Properties predicted by machine learning for real and hypothetical materials (not simulated directly):

CuTlF6 (space group P4/mmm, #123), T/K = 300
functional: ML-r2SCAN
frequency at 90% cumulative lattice thermal conductivity: 207 1/cm

C6H8N2O2S (space group P-1, #2), T/K = 300
functional: ML-r2SCAN+U
frequency at 90% cumulative lattice thermal conductivity: 158 1/cm

CsAlSiS4 (space group I-4, #82), T/K = 300
functional: ML-r2SCAN+rVV10
frequency at 90% cumulative lattice thermal conductivity: 322 1/cm

C14H40N6O16 (space group P-1, #2), T/K = 300
functional: ML-r2SCAN
frequency at 90% cumulative lattice thermal conductivity: 167 1/cm

RaGd2O4 (space group Cmcm), at 300 K
functional: ML-r2SCAN
frequency at 90% cumulative lattice thermal conductivity: 157 1/cm

ThZr2Tl3F21 (space group P2_1/c, #14), T/K = 300
functional: ML-r2SCAN
frequency at 90% cumulative lattice thermal conductivity: 220 1/cm

Co2FeIrO6 (space group R3, #146), T/K = 300
functional: ML-r2SCAN+U
frequency at 90% cumulative lattice thermal conductivity: 151 1/cm

Ba3SrMg4F16 (space group Cm, #8), T/K = 300
functional: ML-r2SCAN
frequency at 90% cumulative lattice thermal conductivity: 312 1/cm

ZnAl2Se2S2 (space group C2), at 300 K
functional: ML-r2SCAN
frequency at 90% cumulative lattice thermal conductivity: 86 1/cm

BaSm2O4 (space group Pnma), at 300 K
functional: ML-r2SCAN
frequency at 90% cumulative lattice thermal conductivity: 140 1/cm

Sr2PO3N (space group Pnma, #62), T/K = 300
functional: ML-r2SCAN
frequency at 90% cumulative lattice thermal conductivity: 229 1/cm

MnO(SeO4) (space group P4/n), at 300 K
functional: ML-r2SCAN
frequency at 90% cumulative lattice thermal conductivity: 246 1/cm

MgTi2O5 (space group P-1, #2), T/K = 300
functional: ML-r2SCAN
frequency at 90% cumulative lattice thermal conductivity: 260 1/cm

Tl2UF7 (space group C2/c, #15), T/K = 300
functional: ML-r2SCAN+U
frequency at 90% cumulative lattice thermal conductivity: 309 1/cm

MgNb2S6 (space group C2/m, #12), T/K = 300
functional: ML-r2SCAN+rVV10
frequency at 90% cumulative lattice thermal conductivity: 139 1/cm

Bi3Sc5O12 (space group Ia-3d, #230), T/K = 300
functional: ML-r2SCAN
frequency at 90% cumulative lattice thermal conductivity: 311 1/cm

CsZnBi3Se6 (space group P2_1/c, #14), T/K = 300
functional: ML-r2SCAN+rVV10
frequency at 90% cumulative lattice thermal conductivity: 84 1/cm

SbOBr (space group Pnma), at 300 K
functional: ML-r2SCAN+rVV10
frequency at 90% cumulative lattice thermal conductivity: 306 1/cm

LiBaSb (space group P4_2/mmc, #131), T/K = 300
functional: ML-r2SCAN
frequency at 90% cumulative lattice thermal conductivity: 89 1/cm

ZnIn2SeO3 (space group P1), at 300 K
functional: ML-r2SCAN
frequency at 90% cumulative lattice thermal conductivity: 94 1/cm

Ca4SbAsO (space group I4mm, #107), T/K = 300
functional: ML-r2SCAN
frequency at 90% cumulative lattice thermal conductivity: 232 1/cm

AgB2AsSe2 (space group I-4m2), at 300 K
functional: ML-r2SCAN+rVV10
frequency at 90% cumulative lattice thermal conductivity: 237 1/cm

Li2MnTi3O8 (space group P31c, #159), T/K = 300
functional: ML-r2SCAN+U
frequency at 90% cumulative lattice thermal conductivity: 209 1/cm

CoFeSc2GaO7 (space group P6_3mc, #186), T/K = 300
functional: ML-r2SCAN+U
frequency at 90% cumulative lattice thermal conductivity: 185 1/cm